Machine-learning estimates, not calculations

With surrogate r2SCAN+rVV10, we obtain for the Im3̄m Cs(100)/Fm3̄m NaCl(100) interface (remark: this method failed a lab check: work of separation) an ideal work of separation (W_sep) of 0.2 J m-2. With surrogate r2SCAN+rVV10, we obtain for P6/mmm MgB2(10-10) on P-31m CdAs2O6(10-11) (remark: this method failed a lab check: work of separation) an ideal work of separation (W_sep) of 2.6 J m-2. With surrogate r2SCAN+rVV10, we obtain for Fm-3m Au(111) on Pm-3m Ni3Ge(111) an ideal work of separation (W_sep) of 2.8 J m-2. Calculations on the Pm3̄m YB₆(111)/Fm3̄m SrCl₂(111) interface with surrogate r2SCAN+rVV10 (remark: this method failed a lab check: work of separation) yield an ideal work of separation (W_sep) of 0.3 J m-2. Calculations on the Pm3̄m TbMg(110)/P6/mmm YB₂(101̄0) interface with surrogate r2SCAN+rVV10 yield an ideal work of separation (W_sep) of 3.1 J m-2. With surrogate r2SCAN+rVV10, we obtain for Fd-3m LaRu2(111) on P-31m SrSb2O6(11-20) (remark: this method failed a lab check: work of separation) an ideal work of separation (W_sep) of 3.1 J m-2. Calculations on the R3̄ Pd₂₀Te₇(112̄0)/Fm3̄m BaF₂(111) interface with surrogate r2SCAN+rVV10 (remark: this method failed a lab check: work of separation) yield an ideal work of separation (W_sep) of 0.4 J m-2. Calculations on the P3̄m1 Co₂AlSi₂(0001)/I4/mmm Sr₂TiO₄(001) interface with surrogate r2SCAN+rVV10 (remark: this method failed a lab check: work of separation) yield an ideal work of separation (W_sep) of 1.2 J m-2. Calculations on the Fd3̄m Fe₃O₄(110)/F4̄3m ZnTe(110) interface with surrogate r2SCAN+rVV10 (remark: this method failed a lab check: work of separation) yield an ideal work of separation (W_sep) of 0.8 J m-2. With surrogate r2SCAN+rVV10, we obtain for P4/nmm TaMoN(001) on Pmmn TaNi3(001) an ideal work of separation (W_sep) of 2.6 J m-2. With surrogate r2SCAN+rVV10, we obtain for the Pm3̄m Pd₃Sn(111)/Fm3̄m Au(111) interface an ideal work of separation (W_sep) of 2.7 J m-2. Calculations on the P6₃/mmc NiSb(101̄0)/P6̄m2 TaN(101̄0) interface with surrogate r2SCAN+rVV10 yield an ideal work of separation (W_sep) of 0.7 J m-2. Calculations on R-3m RbHoS2(0001) on P-421m BaS3(001) with surrogate r2SCAN+rVV10 yield an ideal work of separation (W_sep) of 0.3 J m-2. With surrogate r2SCAN+rVV10, we obtain for the Cd(0001)/MnP-structured PdSi(111) interface (remark: this method has passed no lab check, and failed one on pairs that react) a separation work of 1.6 J m-2. Calculations on the R3̄m HgIn(011̄2)/P4/mmm Sr₂Nb₅O₉(001) interface with surrogate r2SCAN+rVV10 yield an ideal work of separation (W_sep) of 1 J m-2. With surrogate r2SCAN+rVV10, we obtain for the C2/m NbTe₂(101̄)/I4/m Nb₅Te₄(110) interface an ideal work of separation (W_sep) of 0.5 J m-2. With surrogate r2SCAN+rVV10, we obtain for the P2₁/m V₂O₅(001)/R3̄m RbHoSe₂(0001) interface an ideal work of separation (W_sep) of 0.6 J m-2. Calculations on Pnma Ni2Si(100) on C2/m Hf2Te(100) with surrogate r2SCAN+rVV10 yield an ideal work of separation (W_sep) of 2.9 J m-2. With surrogate r2SCAN+rVV10, we obtain for the Pm3̄m LaPd₃(100)/R3̄m LiPb(112̄0) interface an ideal work of separation (W_sep) of 2.3 J m-2. With surrogate r2SCAN+rVV10, we obtain for the Fd3̄m HfW₂(110)/Immm CsO(010) interface (remark: this method failed a lab check: work of separation) an ideal work of separation (W_sep) of 2.2 J m-2. With surrogate r2SCAN+rVV10, we obtain for the Fm3̄m YH₂(111)/P6₃/mmc Cr₂AlC(0001) interface an ideal work of separation (W_sep) of 2.6 J m-2. With surrogate r2SCAN+rVV10, we obtain for Imm2 Cu2SnTe3(010) on F-43m ScNiBi(110) (remark: this method failed a lab check: work of separation) an ideal work of separation (W_sep) of 1.8 J m-2. Calculations on Fd-3m YPt2(100) on P63/mmc Mg(0001) with surrogate r2SCAN+rVV10 yield an ideal work of separation (W_sep) of 2.5 J m-2. With surrogate r2SCAN+rVV10, we obtain for the Im3̄m W(110)/Pm3̄m KHgF₃(110) interface (remark: this method failed a lab check: work of separation) an ideal work of separation (W_sep) of 2.8 J m-2.